Machine-learning estimates for materials that may not exist (not calculations)

amorphous Ag34Se66 / ML-r2SCAN with HSE06's shift (remark: a learned potential made the glass; this method failed a lab check) / estimated E_Tauc: 0.72 eV
amorphous Al0.69Mg0.31O0.687N0.439 / ML-r2SCAN with HSE06's shift (remark: a learned potential made the glass; this method failed a lab check) / estimated E_Tauc: 3.92 eV
amorphous Ga49Ge31Te20 / ML-r2SCAN with HSE06's shift (remark: a learned potential made the glass; this method failed a lab check) / estimated E_Tauc: 0.63 eV
amorphous 27B2O3-19Lu2O3-36.5MgO-17.5BaO (mol%) / ML-r2SCAN with HSE06's shift (remark: a learned potential made the glass; this method failed a lab check) / estimated E_Tauc: 5.80 eV
amorphous Si0.9Ca0.1O0.361N1.026 / ML-r2SCAN with HSE06's shift (remark: a learned potential made the glass; this method failed a lab check) / estimated E_Tauc: 4.78 eV
amorphous 81MgO-19TeO2 (mol%) / ML-r2SCAN with HSE06's shift (remark: a learned potential made the glass; this method failed a lab check) / estimated E_Tauc: 3.89 eV
amorphous 78.5B2O3-8.4Ta2O5-13.1ZrO2 (mol%) / ML-r2SCAN with HSE06's shift (remark: a learned potential made the glass; this method failed a lab check) / estimated E_Tauc: 5.66 eV
amorphous Sb35In31S34 / ML-r2SCAN with HSE06's shift (remark: a learned potential made the glass; this method failed a lab check) / estimated E_Tauc: 0.35 eV
amorphous 34.9GeO2-16.8Ta2O5-17.4La2O3-30.9TiO2 (mol%) / ML-r2SCAN with HSE06's shift (remark: a learned potential made the glass; this method failed a lab check) / estimated E_Tauc: 4.55 eV
amorphous Ca47Te41B12 oxide / ML-r2SCAN with HSE06's shift (remark: a learned potential made the glass; this method failed a lab check) / estimated E_Tauc: 3.94 eV
amorphous Ge26Sn55Se19 / ML-r2SCAN with HSE06's shift (remark: a learned potential made the glass; this method failed a lab check) / estimated E_Tauc: 0.27 eV
amorphous 39.2P2O5-20.8Ta2O5-40CaO (mol%) / ML-r2SCAN with HSE06's shift (remark: a learned potential made the glass; this method failed a lab check) / estimated E_Tauc: 5.35 eV